At the ML-r2SCAN+rVV10 level, the (210) surface plane of Ti4NaTe8 (P4/mbm) shows a surface energy of 0.33 J/m².